Machine-learning estimates, not calculations

Re replacing B neighboring Ni in an interstitial position in BN (space group F-43m, #216) was studied in surrogate HSE06, where its complex binding energy (EF = Ev + Eg/2, > 0 is attractive) equals 0.98 eV.
Within ML-HSE06, I replacing N neighboring Na replacing Si in beta-Si3N4 (space group P6_3/m, #176) is found to have a complex binding energy (neutral defects, > 0 is attractive) of 7.76 eV.
Within ML-predicted HSE06, Ta hopping between interstitial positions in bixbyite Sc2O3 (triply positive) is found to have a migration barrier of 2.38 eV.
Within ML-predicted HSE06, Cd replacing Hf neighboring Nb replacing Hf in monoclinic HfO2 (remark: shallow levels aren't counted) is found to have a (1+/0) thermodynamic transition level above the valence band edge of 0.86 eV.
Substitutional Zn neighboring N in an interstitial position in Si was studied in ML-estimated HSE06 (remark: shallow levels aren't counted), where its (0/1-) thermodynamic transition level above the valence band edge equals 0.48 eV.
B replacing Y neighboring N in an interstitial position in cubic Y2O3 was studied in ML-HSE06 (remark: shallow levels aren't counted), where its (1+/0) thermodynamic transition level above the valence band edge equals 2.63 eV.
Within ML-HSE06, In replacing Ge neighboring Li in an interstitial position in rutile GeO2 is found to have a complex binding energy (neutral defects, > 0 is attractive) of 3.9 eV.
H in an interstitial position neighboring the Zn self-interstitial in ZnO was studied in estimated HSE06, where its complex binding energy (neutral defects, > 0 is attractive) equals -0.23 eV.
A Ga antisite on the As site neighboring F in an interstitial position in GaAs was studied in surrogate HSE06, where its complex binding energy ((Ga_As–F_i)′′′ from Ga_As′′ + F_i′, > 0 is attractive) equals -0.44 eV.
Within surrogate HSE06, C hopping between interstitial positions in corundum Al2O3 (doubly positive) is found to have a migration barrier of 2.6 eV.
Within estimated HSE06, Fe in an interstitial position neighboring H in an interstitial position in romarchite (SnO) is found to have a complex binding energy (n-type limit, EF = Ec, > 0 is attractive) of 0.41 eV.
Within ML-predicted HSE06, Ti hopping between interstitial positions in GaN (singly positive) is found to have a migration barrier of 1.86 eV.
Ba replacing Zr neighboring Hf replacing Zr in baddeleyite (ZrO2) was studied in estimated HSE06, where its complex binding energy (neutral defects, > 0 is attractive) equals 0.04 eV.
Within surrogate HSE06, B replacing Al neighboring Co in an interstitial position in AlN is found to have a complex binding energy (neutral defects, > 0 is attractive) of 0.98 eV.
Within surrogate HSE06, Ca replacing Si neighboring an O vacancy in α-quartz SiO2 is found to have a complex binding energy (neutral defects, > 0 is attractive) of 5.56 eV.
Within surrogate HSE06, Li replacing Ce neighboring Li replacing Ce in ceria (CeO2) (remark: shallow levels aren't counted) is found to have a (3-/4-) thermodynamic transition level above the valence band edge of 1.82 eV.
Within ML-predicted HSE06, substitutional Ge neighboring substitutional Zn in diamond (C) is found to have a complex binding energy ((Ge_C–Zn_C)′′ from Ge_C^× + Zn_C′′, > 0 is attractive) of -1.93 eV.
Within surrogate HSE06, Ta replacing La neighboring Zn replacing La in rhombohedral perovskite AlLaO3 (remark: shallow levels aren't counted) is found to have a (0/1-) thermodynamic transition level above the valence band edge of 4.61 eV.
Within ML-predicted HSE06, Be replacing Ga neighboring W replacing Ga in β-Ga2O3 (space group C2/m, #12) (remark: shallow levels aren't counted) is found to have a (2+/1+) thermodynamic transition level above the valence band edge of 2.25 eV.
Within surrogate HSE06, Mg replacing C neighboring Te replacing Si in β-SiC (remark: shallow levels aren't counted) is found to have a (1+/0) thermodynamic transition level above the valence band edge of 0.93 eV.
Mg replacing Hf neighboring S replacing O in ZrHfO4 (space group Pc, #7) (an ordered alloy) was studied in ML-HSE06, where its complex binding energy ((Mg_Hf–S_O)^•••• from Mg_Hf′′ + S_O^••••••, > 0 is attractive) equals 4 eV.
I replacing O neighboring Re replacing Mg in MgO was studied in ML-predicted HSE06, where its complex binding energy ((I_O–Re_Mg)^• from I_O^• + Re_Mg^×, > 0 is attractive) equals 0.68 eV.
La on Ga's site next to interstitial Ni in zinc-blende GaSb (space group F-43m) was studied in ML-HSE06, where its complex binding energy ((La_Ga–Ni_i)^× from La_Ga^× + Ni_i^×, > 0 is attractive) equals 0.11 eV.
F in an interstitial position neighboring N in an interstitial position in GaP was studied in surrogate HSE06 (remark: shallow levels aren't counted), where its (1-/2-) thermodynamic transition level above the valence band edge equals 1.53 eV.
Within ML-predicted HSE06, Be on Zn's site next to Sn on Zn's site in zinc-blende ZnSe (space group F-43m) is found to have a complex binding energy (neutral defects, > 0 is attractive) of 0.25 eV.
Hf migration by the interstitial mechanism in ZnS (space group F-43m) (zinc-blende, charge +4) was studied in surrogate r²SCAN, where its migration barrier equals 1.86 eV.
Within surrogate HSE06, F replacing O neighboring Ni in an interstitial position in HfSiO4 (space group I4_1/amd, #141) (remark: shallow levels aren't counted) is found to have a (2+/1+) thermodynamic transition level above the valence band edge of 2.8 eV.
S replacing F neighboring Ta replacing Ca in fluorite CaF2 was studied in ML-estimated HSE06 (remark: shallow levels aren't counted), where its (3+/2+) thermodynamic transition level above the valence band edge equals 2.72 eV.
Within ML-HSE06, C in an interstitial position neighboring Na in an interstitial position in Ge (remark: shallow levels aren't counted) is found to have a (1+/0) thermodynamic transition level above the valence band edge of 0.41 eV.
Within ML-HSE06, Ge replacing Mo neighboring Mg replacing Mo in 2H-MoS2 (remark: shallow levels aren't counted) is found to have a (0/1-) thermodynamic transition level below the conduction band edge of 1.23 eV.
N hopping between interstitial positions in rutile SnO2 (net charge +5) was studied in ML-estimated r²SCAN, where its migration barrier equals 1.11 eV.
Within ML-HSE06, Sn replacing La neighboring an O vacancy in hexagonal La2O3 (remark: shallow levels aren't counted) is found to have a (1-/2-) thermodynamic transition level above the valence band edge of 4.51 eV.